According to ML-r2SCAN, Sc6Fe16Ga7Ge (Fm-3m) has a longitudinal sound speed of 5.16 km/s. According to ML-r2SCAN, LaBa2Ni2 (C2/c) has a longitudinal sound speed of 2.32 km/s. At the ML-r2SCAN level, SrTe2 (I4/mcm) shows a longitudinal sound speed of 3.50 km/s. According to ML-r2SCAN, LaW2O4Te (P4/mmm) has a longitudinal sound speed of 4.88 km/s. At the ML-r2SCAN level, Ti5SnBi (R3) shows a longitudinal sound speed of 4.91 km/s. According to ML-r2SCAN, LaNiRhAs2 (P4/nmm) has a longitudinal sound speed of 5.08 km/s. According to ML-r2SCAN, ScWN (C2/m) has a longitudinal sound speed of 6.36 km/s. According to ML-r2SCAN, Sm9Si6Te16Rh6 (P31m) has a longitudinal sound speed of 3.97 km/s. According to ML-r2SCAN, HfTa7VRu7 (P-3m1) has a longitudinal sound speed of 5.13 km/s. According to ML-r2SCAN, SnRuPd2Cu2In2 (P-4m2) has a longitudinal sound speed of 4.42 km/s. At the ML-r2SCAN level, BaSrCu10O16 (R-3) shows a longitudinal sound speed of 5.53 km/s. According to ML-r²SCAN+rVV10, NaUZrTe5 (Pmma) has a longitudinal sound speed of 2.86 km/s. According to ML-r2SCAN, HfMnAl5 (P4/mmm) has a longitudinal sound speed of 6.02 km/s. According to ML-r²SCAN+U, Sc7N9O24 (P4_2/mnm) has a longitudinal sound speed of 7.03 km/s. At the ML-r2SCAN level, LiCaScF6 (P-31c) shows a longitudinal sound speed of 6.17 km/s. At the ML-r2SCAN level, ErFe4Si12 (Im-3) shows a longitudinal sound speed of 7.36 km/s. At the ML-r2SCAN level, LaNiPt2 (I-4m2) shows a longitudinal sound speed of 3.95 km/s. According to ML-r2SCAN, SrTiGaRu4 (P3m1) has a longitudinal sound speed of 4.62 km/s. At the ML-r²SCAN+rVV10 level, Ta2BeZnHgO8 (P-1) shows a longitudinal sound speed of 5.04 km/s. At the ML-r2SCAN level, Sc6PtAl5 (Cmmm) shows a longitudinal sound speed of 5.57 km/s. According to ML-r2SCAN, MgZn8 (I4/mmm) has a longitudinal sound speed of 3.76 km/s. At the ML-r²SCAN+U level, CoCrF6 (R-3) shows a longitudinal sound speed of 5.14 km/s. According to ML-r2SCAN, Al2Cd5Pb3SeS10 (P-1) has a longitudinal sound speed of 3.52 km/s. According to ML-r2SCAN, Pb11Ta5O26 (C2/m) has a longitudinal sound speed of 4.06 km/s. According to ML-r2SCAN, Ca9Sc2AlAg6 (P-3m1) has a longitudinal sound speed of 3.86 km/s. At the ML-r2SCAN level, Pd2Co2RhIr2Te4 (P2/m) shows a longitudinal sound speed of 4.22 km/s. According to ML-r2SCAN, Ba2RhPtO6 (P2/m) has a longitudinal sound speed of 4.82 km/s. According to ML-r2SCAN, LaCo2Sb2 (P4/nmm) has a longitudinal sound speed of 4.49 km/s. According to ML-r²SCAN+rVV10, BaSr3Y2In2Se2 (P4/mmm) has a longitudinal sound speed of 3.83 km/s. At the ML-r2SCAN level, TiNb3C2Si2 (P3m1) shows a longitudinal sound speed of 7.58 km/s. According to ML-r2SCAN, YPtCuAl2 (P4/nmm) has a longitudinal sound speed of 4.63 km/s. At the ML-r2SCAN level, La3Co8Ni4Pd2Au (F-43m) shows a longitudinal sound speed of 4.35 km/s.